Surrogate-model predictions

{"compound": "diamond", "system": "Si on the C site beside a Pd_C substitution", "method": "ML-HSE06", "binding energy (positive if they attract) (between neutral defects) [eV]": -0.29}
{"compound": "zinc-blende GaAs", "system": "Sc on Ga's site next to interstitial C", "method": "ML-predicted HSE06", "charge-conserving binding energy for Sc_Ga(0) + C_i(-1) → Sc_Ga–C_i(-1) [eV]": 0.38}
{"compound": "zinc-blende InP", "space_group": "F-43m", "system": "Ga on In's site next to N on P's site", "method": "surrogate HSE06", "charge-conserving binding energy for Ga_In(0) + N_P(0) → Ga_In–N_P(0) [eV]": -0.11}
{"compound": "α-Al2O3", "system": "O at an interstitial site paired with the Li_Al substitutional defect at nearest-neighbour distance", "method": "ML-estimated HSE06", "fixed-charge binding energy for Li_Al(+1) + O_i(+1) → Li_Al–O_i(+2) [eV]": 1.48}
{"compound": "wurtzite ZnO", "system": "Li on Zn's site next to interstitial Co", "method": "ML-HSE06", "equilibrium binding energy at the conduction band's bottom [eV]": 0.92}
{"compound": "hexagonal GaN", "system": "first-neighbour pair formed by Mo occupying one Ga site and B on the Ga sublattice", "method": "surrogate HSE06", "binding energy with the Fermi level at the conduction band's bottom [eV]": 0.26}
{"compound": "silicon", "system": "Ba at a site normally held by Si with interstitial Ni as its nearest neighbour", "method": "ML-HSE06", "binding energy (positive if they attract) (Ba_Si(+1) + Ni_i(0) → Ba_Si–Ni_i(+1)) [eV]": 0.88}
{"compound": "ceria (CeO2)", "space_group": "Fm-3m", "system": "K on Ce's site next to interstitial H", "method": "ML-predicted HSE06", "binding energy with pair and constituents neutral [eV]": 3.22}
{"compound": "zircon-type ZrSiO4", "system": "nearest-neighbour configuration of substitutional Sb on the Zr site and interstitial Zr", "method": "ML-estimated HSE06", "pair binding energy for a Fermi level at mid-gap [eV]": 0.83}
{"compound": "monoclinic HfO2", "system": "Hf_i-N_i complex", "method": "surrogate HSE06", "binding energy for Hf_i(+4) + N_i(-1) → Hf_i–N_i(+3) [eV]": 2.13}
{"compound": "diamond-cubic Ge", "space_group": "Fd-3m", "system": "single Mn interstitial in the first coordination shell of the N_i defect", "method": "ML-predicted HSE06", "binding energy (positive if they attract) (Fermi level at mid-gap) [eV]": 1.68}
{"compound": "beta-Ga2O3", "space_group": "C2/m", "system": "substitutional K on the Ga site immediately neighbouring the Fe_Ga substitutional defect", "method": "ML-predicted HSE06", "pair binding energy (Fe_Ga(0) + K_Ga(0) → Fe_Ga–K_Ga(0)) [eV]": 0.43}